Machine-learning estimates, not calculations

According to surrogate r2SCAN+rVV10, Pm-3m SrMg(111) on Fm-3m Ca(111) has a work of separation W$_{sep}$ of 1.08 J/m².
At the surrogate r2SCAN+rVV10 level, FeNi(101)/BaSnO$_{3}$(100) (remark: this method failed a lab check: work of separation) shows a work of separation W$_{sep}$ of 2.2 J/m².
At the surrogate r2SCAN+rVV10 level, SmSF(001)/IrP$_{3}$(100) shows a work of separation W$_{sep}$ of 0.85 J/m².
According to surrogate r2SCAN+rVV10, InI(010)/InNbO$_{4}$(11$\bar{1}$) has a work of separation W$_{sep}$ of 0.47 J/m².
According to surrogate r2SCAN+rVV10, P-6m2 WC(10-11) on Fdd2 Ag2O3(010) (remark: this method failed a lab check: work of separation) has a work of separation W$_{sep}$ of 7.81 J/m².
According to surrogate r2SCAN+rVV10, CuAu(101) on ZnWO4(010) (wolframite structure) (remark: this method failed a lab check: a work of adhesion's change between two substrates) has a work of separation W$_{sep}$ of 0.76 J/m².
According to surrogate r2SCAN+rVV10, Mg(10$\bar{1}$1)/NbO(100) has a work of separation W$_{sep}$ of 2.14 J/m².
At the surrogate r2SCAN+rVV10 level, Pt(111) on TiSi(210) (FeB structure) (remark: this method has passed no lab check, and failed one on pairs that react) shows a work of separation W$_{sep}$ of 4.33 J/m².
At the surrogate r2SCAN+rVV10 level, MgSe$_{2}$(100)/KBr(100) shows a work of separation W$_{sep}$ of 0.35 J/m².
At the surrogate r2SCAN+rVV10 level, As$_{2}$Te$_{3}$(001)/Ho$_{2}$O$_{2}$Se(01$\bar{1}$1) shows a work of separation W$_{sep}$ of 0.42 J/m².
According to surrogate r2SCAN+rVV10, NbGa$_{3}$(101)/CrB(021) has a work of separation W$_{sep}$ of 4.5 J/m².
According to surrogate r2SCAN+rVV10, P63/mmc Co(0001) on P63/mmc Ru(10-10) has a work of separation W$_{sep}$ of 4.86 J/m².